barium thorium ruthenium oxide (Ba4ThRu3O12) in R-3m; ML-r2SCAN meta-GGA; mh* 6.2 m0
a-Al–Zn–B (61 at.% Al, 8 at.% Zn and 31 at.% B); ML-r2SCAN meta-GGA (remark: a learned potential made the glass; the modulus is about 15% above a fully relaxed glass's); Young's modulus (Y) 117 GPa